Estimated by a model fitted to DFT

Compound, Theory, Remark, Interfacial work of separation [J/m²]
Cmcm ScGe2(010) on Fm-3m ScS(100), surrogate r²SCAN+rVV10, -, 2.2
P-3m1 Sc2C(0001) on R-3m RbLaSe2(0001), surrogate r²SCAN+rVV10, this method failed a lab check: work of separation, 0.3
tetragonal Zr3Si(100) on a monoclinic InGa3N4(010) [wurtzite (11-20)] substrate, surrogate r²SCAN+rVV10, this method failed a lab check: work of separation, 3.5
Al3Sc(111) on an Al-terminated Ti3AlC2(0001) substrate, surrogate r²SCAN+rVV10, "this method has passed no lab check, and failed one on pairs that react", 2.4
MgCu2-type HfMo2(100) on a monoclinic TaTe2(20-1) substrate, surrogate r²SCAN+rVV10, -, 2.1
hexagonal MoN(10-10) on a cubic PtP2(100) substrate, surrogate r²SCAN+rVV10, this method failed a lab check: work of separation, 2.8
rhombohedral Y2C(0001) on a TiO2(101) (P42/mnm) substrate, surrogate r²SCAN+rVV10, this method failed a lab check: work of separation, 2.9
cubic Laves phase YRh2(110) on an orthorhombic GeAsSe(001) substrate, surrogate r²SCAN+rVV10, this method failed a lab check: work of separation, 2
hexagonal Nb2AlC(0001) on an orthorhombic Al4CO4(110) substrate, surrogate r²SCAN+rVV10, this method failed a lab check: work of separation, 1.8
tetragonal ZnF2(101) on an orthorhombic YCrO3(001) substrate, surrogate r²SCAN+rVV10, -, 1.5
body-centered cubic Mo(100) on a Cu3Au-type HfIr3(100) substrate, surrogate r²SCAN+rVV10, -, 5.8
half-Heusler NdPdBi(110) on a cubic Ge(110) substrate, surrogate r²SCAN+rVV10, -, 1.7
hexagonal Sm(0001) on a trigonal SrMg2As2(0001) substrate, surrogate r²SCAN+rVV10, this method failed a lab check: work of separation, 1.3
rutile-type CoF2(100) on a pyroxene-type BiGaO3(001) substrate, surrogate r²SCAN+rVV10, -, 0.8
cubic YN(100) on an anti-K2NiF4-type Ca4P2O(001) substrate, surrogate r²SCAN+rVV10, -, 0.7
Pnnm PtGe2(010) on I41md NbP(001), surrogate r²SCAN+rVV10, -, 3.1
cubic antiperovskite Ca3PN(100) on an orthorhombic Ca2Ge(100) substrate, surrogate r²SCAN+rVV10, -, 1.4
CsCl-type VTc(110) on a rhombohedral LaAlO3(11-20) substrate, surrogate r²SCAN+rVV10, this method failed a lab check: work of separation, 2
I4/mmm Ba2ZrO4(001) on Fm-3m GeTe(100), surrogate r²SCAN+rVV10, -, 0.9
trigonal Sb2Te(0001) on a cubic ScPt3(111) substrate, surrogate r²SCAN+rVV10, -, 1.8
W(110) on Ta3N5(011) (pseudobrookite structure), surrogate r²SCAN+rVV10, this method failed its lab check, 2.6
orthorhombic BaPd(111) on a monoclinic CuAl(10-1) substrate, surrogate r²SCAN+rVV10, -, 2.2
Pm-3m LaPb3(110) on Cc Cu2GeSe3(010), surrogate r²SCAN+rVV10, this method failed a lab check: work of separation, 1.3
cubic HfRu(110) on a hexagonal Ru7B3(11-20) substrate, surrogate r²SCAN+rVV10, -, 5.2
tetragonal Mo5Si3(110) on a full-Heusler Co2MnGe(110) substrate, surrogate r²SCAN+rVV10, -, 4.1
Be(0001) on BeO(11−20) (wurtzite structure), surrogate r²SCAN+rVV10, this method failed a lab check: a work of adhesion's change between two substrates, 0.6
cubic YPt3(111) on an orthorhombic FeSe2(001) substrate, surrogate r²SCAN+rVV10, this method failed a lab check: work of separation, 2.1
hexagonal TiSe(10-10) on a cubic ThN(111) substrate, surrogate r²SCAN+rVV10, -, 2.1
hexagonal AuSn(10-10) on a tetragonal Sr2ZnN2(001) substrate, surrogate r²SCAN+rVV10, this method failed a lab check: work of separation, 0.9
P21/m ZrS3(001) on Pa-3 PtAs2(110), surrogate r²SCAN+rVV10, -, 0.4
hexagonal Na3Sb(0001) on a cubic ZnSe2(100) substrate, surrogate r²SCAN+rVV10, -, 0.5
I4/mmm MoSi2(110) on P63/mmc V2GaC(0001), surrogate r²SCAN+rVV10, -, 5.2